Rough figures, taken from calculations and perturbed at random

| compound | space group | system | theory | remark | result |
|---|---|---|---|---|---|
| monoclinic HfO₂ | P2₁/c, monoclinic | H–Ta complex (Hᵢ–Ta_{Hf}) | approximate HSE06 | - | binding energy (positive if they attract) (Ta_Hf(+1) + H_i(-1) → Ta_Hf–H_i(0)) 0.53 eV |
| 4H-SiC | - | O–N complex (Oᵢ–Nᵢ) | approximate HSE06 | N_i–O_i can rearrange into a lower defect; N_i can rearrange into a lower defect | binding energy (positive if they attract) (between neutral defects) 0.92 eV |
| corundum (Al₂O₃) | - | N–Hf complex (N_{O}–Hf_{Al}) | approximate HSE06 | Hf_Al–N_O(+4) may not be converged; N_O(+4) may not be converged | binding energy (positive if they attract) (Fermi level at the valence band's top) -1.48 eV |